ML estimates (not simulated directly):

crystalline Y3Pt gate electrode on HfSiO4 | ML-r2SCAN (remark: a learned potential made the glass) | work of adhesion Wad for rigid separation: 3.26 J m-2
crystalline IrCr gate electrode on HfSiO4, with 4.5 interfacial O atoms per nm² | ML-r2SCAN (remark: a learned potential made the glass) | work of adhesion Wad for rigid separation: 1.29 J m-2
Pt3Rh gate electrode on Al2O3 | ML-r2SCAN (remark: a learned potential made the glass) | work of adhesion Wad for rigid separation: 1.23 J m-2
Cr3Tl gate electrode on HfO2 | ML-r2SCAN (remark: a learned potential made the glass) | work of adhesion Wad for rigid separation: 0.86 J m-2
CoLu gate electrode on HfO2 | ML-r2SCAN (remark: a learned potential made the glass) | work of adhesion Wad for rigid separation: 3.38 J m-2
crystalline Rh gate electrode on ZrO2, with 4.5 interfacial O atoms per nm² | ML-r2SCAN (remark: a learned potential made the glass) | work of adhesion Wad for rigid separation: 1.85 J m-2
crystalline Mo3Ta gate electrode on HfSiO4 | ML-r2SCAN (remark: a learned potential made the glass) | work of adhesion Wad for rigid separation: 1.85 J m-2
IrLu gate electrode on HfSiO4 | ML-r2SCAN (remark: a learned potential made the glass) | work of adhesion Wad for rigid separation: 2.24 J m-2